Machine-learning estimates, not calculations

ML-estimated r2SCAN+rVV10 run on KNbO₃(100) deposited on K₂HgO₂(001) finished: work of separation = 0.4 J/m²
ML-estimated r2SCAN+rVV10 run on Ta₂Ni(110) deposited on CoSi(100) finished: work of separation = 5.1 J/m²
ML-estimated r2SCAN+rVV10 run on ZrGe₂(001) deposited on OsAs₂(010) (remark: this method failed a lab check: work of separation) finished: work of separation = 1.9 J/m²
ML-estimated r2SCAN+rVV10 run on Ba₃TiS₅(001) deposited on PtGeSe(100) finished: work of separation = 1.1 J/m²
ML-estimated r2SCAN+rVV10 run on LiGa(111) deposited on GaP(111)A (remark: this method failed a lab check: work of separation) finished: work of separation = 1.4 J/m²
ML-estimated r2SCAN+rVV10 run on Cmce CoGe2(201) on Pmc21 AlInN2(100) [wurtzite (11-20)] (remark: this method failed a lab check: work of separation) finished: work of separation = 1.8 J/m²
ML-estimated r2SCAN+rVV10 run on Ge(111) deposited on triclinic HfZrO₄(101) [baddeleyite (-101)] finished: work of separation = 1.3 J/m²
ML-estimated r2SCAN+rVV10 run on PtTe(0001) deposited on Nb₂Se₃(101̄) finished: work of separation = 0.4 J/m²
ML-estimated r2SCAN+rVV10 run on LiH(100) deposited on Ba₃Nb₂O₈(011̄2) finished: work of separation = 0.4 J/m²
ML-estimated r2SCAN+rVV10 run on TiO(001) deposited on CaCO₃(101̄1) (remark: this method failed a lab check: work of separation) finished: work of separation = 1.2 J/m²
ML-estimated r2SCAN+rVV10 run on VTc(110) deposited on MgB₂(101̄1) finished: work of separation = 4.3 J/m²
ML-estimated r2SCAN+rVV10 run on Mo₂C(101) deposited on Mo₃Si(111) finished: work of separation = 5.2 J/m²